Estimated by a model fitted to DFT

crystal; method; remark; work of separation [J/m²]
In(101) [I4/mmm]/CdAs2O6(10-10) [P-31m] stack; estimated r2SCAN+rVV10; this method failed a lab check: work of separation; 1.75
LaCd(100) [Pm-3m]/HoTl(100) [Pm-3m] stack; estimated r2SCAN+rVV10; -; 2.48
R-3 MgTiO3(01-12) on Pnma Ca2SiO4(010); estimated r2SCAN+rVV10; -; 1.35
FeNi(001) [P4/mmm]/HfS3(001) [P21/m] stack; estimated r2SCAN+rVV10; this method failed a lab check: work of separation; 2.6
Pm-3m AuZn(110) on Pa-3 RuTe2(110); estimated r2SCAN+rVV10; this method failed a lab check: work of separation; 1.67
RbLaS2(0001) [R-3m]/GaP(111)B [F-43m] stack; estimated r2SCAN+rVV10; -; 0.56
Ti(0001) on N-ended Ti3AlN(001) (antiperovskite structure); estimated r2SCAN+rVV10; this method has passed no lab check, and failed one on pairs that react; 3.83
Pnnm OsAs2(010) on Pbcm TlF(001); estimated r2SCAN+rVV10; -; 0.64
MgTe(10-10) [P63mc]/GaSe(0001) [P-6m2] stack; estimated r2SCAN+rVV10; -; 0.18
ZrTe2(0001) [P-3m1]/LaRh(001) [Cmcm] stack; estimated r2SCAN+rVV10; -; 1.31
Au(111) [Fm-3m]/Cu2SnTe3(121) [Imm2] stack; estimated r2SCAN+rVV10; -; 1.04
SmRh(110) [Pm-3m]/SiO2(10-10) [P3221] stack; estimated r2SCAN+rVV10; this method failed a lab check: work of separation; 3.16
MoSi2(101) [I4/mmm]/SrCaGe(101) [Pnma] stack; estimated r2SCAN+rVV10; this method failed a lab check: work of separation; 1.89
Zn(0001)/cubic perovskite-type SrMoO3(110) interface; estimated r2SCAN+rVV10; this method has passed no lab check, and failed one on pairs that react; 0.87
Ce(111)/SiO2(101) (α-cristobalite type) interface; estimated r2SCAN+rVV10; this method failed a lab check: a work of adhesion's change between two substrates; 0.6
Cmcm TaB(001) on P6/mmm ScB2(10-11); estimated r2SCAN+rVV10; -; 6.67
Bi2Ir2O7(111) [Fd-3m]/ThNi2(0001) [P6/mmm] stack; estimated r2SCAN+rVV10; -; 4.7
YGe3(010) [Cmcm]/Gd3GaO6(110) [Cmc21] stack; estimated r2SCAN+rVV10; this method failed a lab check: work of separation; 1.5
TiN(100) [Fm-3m]/WN(10-10) [P-6m2] stack; estimated r2SCAN+rVV10; -; 2.59
CoSi(100) [P213]/TaNi3(010) [Pmmn] stack; estimated r2SCAN+rVV10; -; 4.88
MgB9N(0001) [R-3m]/Si2N2O(110) [Cmc21] stack; estimated r2SCAN+rVV10; -; 2.46
Ni3Si(100) [Pm-3m]/SrMg2Bi2(0001) [P-3m1] stack; estimated r2SCAN+rVV10; this method failed a lab check: work of separation; 2.2
I-42m Ag2BaGeS4(110) on P-3m1 Li2CeP2(0001); estimated r2SCAN+rVV10; -; 0.82
La2O3(0001) [P-3m1]/Te2O5(100) [P21] stack; estimated r2SCAN+rVV10; -; 1.23